Values estimated by a neural network (not calculations):

[ML-DFT (r2SCAN)] copper(II) carbodiimide (CuCN2) [R-3m]: n_max − n_min = 1.167
[ML-r2SCAN+U and HSE06] ZnMnTi2O6 [R3]: n_max − n_min = 0.201
[ML-r2SCANh, of the electrons alone, at long wavelengths] calcium carbodiimide (CaCN2) [Pnnm]: n_max − n_min = 0.372
[ML-r2SCAN and r2SCAN+rVV10] SiAg4Hg2GeTe6S2 [P-1]: n_max − n_min = 0.278